Estimates, from a fitted model

The ML-estimated bandgap of Cs2PbBr1.76Cl4.24 equals 1.9 eV.

The ML-estimated bandgap of Zn2AgAlS4 equals 3.6 eV.

The ML-estimated bandgap of In1.01Cu0.66Se2.34 equals 1.3 eV.

The ML-estimated bandgap of FeTe0.95Se0.05F equals 1.2 eV.